{"formula": "YZn₇CoNi₁₄As₁₆", "sg": "#6", "xc": "ML-DFT (r2SCAN)", "transverse sound velocity [km s⁻¹]": 2.5}